Estimated by a model fitted to DFT

At the ML-HSE06 level, the O_N-Na_Al associate in wurtzite aluminum nitride shows a binding energy ((Na_Al-O_N) (q = +1) formed from Na_Al (q = 0) + O_N (q = +1), positive means attraction) of 1.21 eV. According to estimated HSE06, the Ni_i-N_i associate in rutile germanium oxide in No. 136 has a binding energy ((N_i-Ni_i) (q = +3) formed from N_i (q = +1) + Ni_i (q = +2), positive means attraction) of -0.08 eV. At the ML-HSE06 level, the I_Te-I_Te associate in zincblende cadmium telluride shows a binding energy (neutral defects, positive means attraction) of -0.21 eV. At the ML-HSE06 level, the V_Hf-Lu_Hf associate in monoclinic hafnium dioxide in No. 14 (remark: shallow levels aren't counted) shows a transition level (1−/3−) above E_v of 2.18 eV. According to estimated HSE06, As on Hf's site next to W on Hf's site in HfZrO4 in Pc (an ordered alloy) has a binding energy ((As_Hf-W_Hf) (q = -3) formed from As_Hf (q = -3) + W_Hf (q = 0), positive means attraction) of 0.35 eV. At the ML-estimated r2SCAN level, interstitial platinum (Pt_i) diffusion in tetragonal zirconium oxide in No. 137 (charge state +4) shows a migration barrier of 2.84 eV. According to ML-estimated HSE06, P on Si's site next to interstitial N in α-quartz SiO2 in P3221 has a binding energy ((P_Si-N_i) (q = +1) formed from P_Si (q = +1) + N_i (q = 0), positive means attraction) of 0.25 eV. According to estimated HSE06, the I_O-Hf_Y associate in cubic yttrium(III) oxide in No. 206 (remark: shallow levels aren't counted) has a transition level (4+/3+) above E_v of 0.26 eV. According to surrogate HSE06, Sb on Zn's site next to a vacancy of Zn in wurtzite ZnO in P63mc has a binding energy (neutral defects, positive means attraction) of 4.57 eV. At the ML-HSE06 level, the Sn_C-Mg_Si associate in 4H-silicon carbide in No. 186 (remark: shallow levels aren't counted) shows a donor level (1+/0) above E_v of 0.66 eV. According to surrogate HSE06, the Lu_Al-B_Al associate in α-aluminium oxide in No. 167 (remark: shallow levels aren't counted) has a donor ionization energy (1+/0) of 7.05 eV. At the ML-r2SCAN level, interstitial hafnium (Hf_i) diffusion in zincblende gallium(III) arsenide in No. 216 (charge state 0) shows a migration barrier of 1.55 eV. According to estimated HSE06, the Sr_In-Hf_In associate in bixbyite indium sesquioxide (remark: shallow levels aren't counted) has a donor ionization energy (1+/0) of 2.26 eV. At the ML-predicted HSE06 level, Sn migration by the interstitial mechanism in YOF in R-3m (rhombohedral, charge +2) shows a migration barrier of 1.92 eV. At the estimated HSE06 level, the Fe_i-Nb_Ti associate in anatase titania shows a binding energy ((Nb_Ti-Fe_i) (q = +5) formed from Nb_Ti (q = +1) + Fe_i (q = +3) + h⁺, positive means attraction) of -0.4 eV. At the estimated HSE06 level, Si on Zn's site next to interstitial Cr in InGaZnO4 in P2/m (an ordered alloy) shows a binding energy ((Si_Zn-Cr_i) (q = +2) formed from Si_Zn (q = +2) + Cr_i (q = 0), positive means attraction) of 0.33 eV. At the ML-predicted HSE06 level, Ag on Zn's site next to Te on S's site in zinc-blende ZnS in F-43m (remark: shallow levels aren't counted) shows a donor level (1+/0) above E_v of 0.57 eV. According to ML-HSE06, Al on Si's site next to Zn on Si's site in beta-Si3N4 in P63/m has a binding energy ((Al_Si-Zn_Si) (q = +1) formed from Al_Si (q = 0) + Zn_Si (q = 0) + h⁺, positive means attraction) of 0.4 eV. According to ML-predicted HSE06, F on N's site next to S on N's site in wurtzite GaN in P63mc (remark: shallow levels aren't counted) has a transition level (3+/1+) above E_v of 1.94 eV. According to ML-predicted HSE06, the Na_Mg-Hf_Mg associate in magnesia in No. 225 (remark: shallow levels aren't counted) has a donor level (1+/0) above E_v of 5.67 eV. According to ML-estimated HSE06, Sb on Si's site next to interstitial Li in zinc-blende SiGe in F-43m (an ordered alloy) has a binding energy ((Sb_Si-Li_i) (q = 0) formed from Sb_Si (q = +1) + Li_i (q = +1) + 2 e⁻, positive means attraction) of 0.11 eV. According to ML-estimated HSE06, the V_O-Mg_Si associate in zircon (ZrSiO4) (remark: shallow levels aren't counted) has a transition level (0/2−) above E_v of 4.5 eV. According to surrogate HSE06, interstitial cobalt (Co_i) diffusion in bixbyite scandium(III) oxide in No. 206 (charge state +3) has a migration barrier of 2.1 eV. According to ML-HSE06, the Na_Ga-Fe_Ga associate in β-gallia in No. 12 has a binding energy ((Fe_Ga-Na_Ga) (q = -2) formed from Fe_Ga (q = 0) + Na_Ga (q = -2), positive means attraction) of 0.08 eV. According to ML-estimated HSE06, the vanadium interstitial neighboring substitutional carbon in diamond cubic silicon in No. 227 (remark: shallow levels aren't counted) has a double donor level (2+/1+) above E_v of 0.32 eV. At the estimated HSE06 level, the B_i-Fe_B associate in h-boron nitride in No. 194 shows a binding energy (E_F = E_v + E_g/2, positive means attraction) of 2.36 eV. At the estimated HSE06 level, C migration by the vacancy mechanism in AlAs in F-43m (zinc-blende, on As's site, paired with a vacancy of As, charge +2) shows a migration barrier of 2.34 eV. According to ML-predicted r2SCAN, H migration by the vacancy mechanism in ZrN in Fm-3m (rock-salt, on N's site, paired with a vacancy of N) has a migration barrier of 1.88 eV. According to estimated HSE06, the Si_In-Ga_In associate in cubic indium(III) phosphide in No. 216 has a binding energy (neutral defects, positive means attraction) of -0.04 eV. At the ML-predicted HSE06 level, interstitial Cu next to interstitial Ni in C in Fd-3m shows a binding energy (neutral defects, positive means attraction) of 1.57 eV.